Estimates for ideal, clean interfaces

titanium diselenide (0001) (P-3m1) on top of GST(0001) (P-3m1) was studied in surrogate r2SCAN+rVV10 (remark: this method failed a lab check: work of separation), where its work of separation equals 0.29 J m⁻². Within surrogate r2SCAN+rVV10, Hf3Si2(111) (P4/mbm) on top of Cu2CdSiS4(110) (Pmn2_1) (remark: this method failed a lab check: work of separation) is found to have a work of separation of 1.97 J m⁻². niobium phosphide (101) (I4_1md) on top of Pm(0001) (P6_3/mmc) was studied in surrogate r2SCAN+rVV10, where its work of separation equals 3.49 J m⁻². Within surrogate r2SCAN+rVV10, P21/c Ba3P14(010) on R-3m MgAl2Se4(0001) is found to have a work of separation of 0.16 J m⁻². Pa-3 PdAs2(110) on I-42m Cu2ZnSiTe4(110) was studied in surrogate r2SCAN+rVV10 (remark: this method failed a lab check: work of separation), where its work of separation equals 0.87 J m⁻². trivanadium silicide (100) (Pm-3n) on top of niobium arsenide (001) (I4_1md) was studied in surrogate r2SCAN+rVV10, where its work of separation equals 5 J m⁻². Within surrogate r2SCAN+rVV10, dicobalt silicide (100) (Pnma) on top of tungsten diboride (0001) (P6_3/mmc) is found to have a work of separation of 5.57 J m⁻². molybdenum monoboride (001) (I4_1/amd) on top of tantalum nitride (100) (Fm-3m) was studied in surrogate r2SCAN+rVV10, where its work of separation equals 4.56 J m⁻². silicon nitride (10-10) (P6_3/m) on top of cadmium diarsenide (110) (I4_122) was studied in surrogate r2SCAN+rVV10, where its work of separation equals 0.82 J m⁻². Within surrogate r2SCAN+rVV10, MgPd(100) (Pm-3m) on top of indium(110) (I4/mmm) is found to have a work of separation of 2.55 J m⁻². Immm V3B4(001) on P-6m2 MoP(0001) was studied in surrogate r2SCAN+rVV10, where its work of separation equals 5.38 J m⁻². Within surrogate r2SCAN+rVV10, SrAg5(10-10) (P6/mmm) on top of tantalum nitride (11-20) (P-62m) is found to have a work of separation of 1.93 J m⁻². Within surrogate r2SCAN+rVV10, tantalum monoboride (001) (Cmcm) on top of HoRh(111) (Pm-3m) is found to have a work of separation of 4.14 J m⁻². Within surrogate r2SCAN+rVV10, the yttrium oxide (110)/rhodium(111) interface (remark: this method failed a lab check: a work of adhesion's change between two substrates) is found to have a work of separation of 2.03 J m⁻². Fm-3m Ag(110) on P-3m1 SrMg2As2(10-11) was studied in surrogate r2SCAN+rVV10 (remark: this method failed a lab check: work of separation), where its work of separation equals 1.31 J m⁻². Fm-3m Al(100) on P-6m2 WN(10-10) was studied in surrogate r2SCAN+rVV10, where its work of separation equals 2.14 J m⁻². CoPt(101) (P4/mmm) on top of tungsten disilicide (101) (I4/mmm) was studied in surrogate r2SCAN+rVV10, where its work of separation equals 3.73 J m⁻². CuZn(110) on Si-ended Mo3Si(110) (A15 structure) was studied in surrogate r2SCAN+rVV10 (remark: this method has passed no lab check, and failed one on pairs that react), where its work of separation equals 2.7 J m⁻². ThNi2(0001) (P6/mmm) on top of holmium nitride (100) (Fm-3m) was studied in surrogate r2SCAN+rVV10 (remark: this method failed a lab check: work of separation), where its work of separation equals 2.37 J m⁻². copper diselenide (001) (Pnnm) on top of Ir4Si5(001) (P2_1/m) was studied in surrogate r2SCAN+rVV10, where its work of separation equals 1.84 J m⁻². Within surrogate r2SCAN+rVV10, lithium phosphate (100) (Pnma) on top of Cu2CdSiS4(110) (Pmn2_1) is found to have a work of separation of 0.37 J m⁻². P63/mmc Zn(0001) on Cmcm TiSi2(021) was studied in surrogate r2SCAN+rVV10, where its work of separation equals 1.57 J m⁻². ruthenium diarsenide (001) (Pnnm) on top of SrAs(10-10) (P-62m) was studied in surrogate r2SCAN+rVV10, where its work of separation equals 1.71 J m⁻². barium telluride (100) (Fm-3m) on top of tin dioxide (100) (P4_2/mnm) was studied in surrogate r2SCAN+rVV10, where its work of separation equals 0.83 J m⁻². niobium nitride (10-10) (P-6m2) on top of calcium zirconate (010) (Pnma) was studied in surrogate r2SCAN+rVV10 (remark: this method failed a lab check: work of separation), where its work of separation equals 1.62 J m⁻². Within surrogate r2SCAN+rVV10, Nb2Se3(10-1) (P2_1/m) on top of palladium silicide (10-10) (P-62m) is found to have a work of separation of 1.1 J m⁻². YMg(111) (Pm-3m) on top of copper(111) (Fm-3m) was studied in surrogate r2SCAN+rVV10, where its work of separation equals 2.41 J m⁻². Within surrogate r2SCAN+rVV10, P21/m Ir4Si5(001) on P-3m1 Pr2O2S(0001) (remark: this method failed a lab check: work of separation) is found to have a work of separation of 1.58 J m⁻². Within surrogate r2SCAN+rVV10, Fm-3m ZrN(100) on Fddd TiSi2(111) is found to have a work of separation of 1.75 J m⁻². P63/mmc Mg(0001) on I4/mmm TiGa3(101) was studied in surrogate r2SCAN+rVV10, where its work of separation equals 1.8 J m⁻². molybdenum ditelluride (001) (P2_1/m) on top of NbAu2(10-10) (P6/mmm) was studied in surrogate r2SCAN+rVV10, where its work of separation equals 1.76 J m⁻². Within surrogate r2SCAN+rVV10, Pnma SrTa2O6(100) on Fm-3m SrO(100) is found to have a work of separation of 0.85 J m⁻².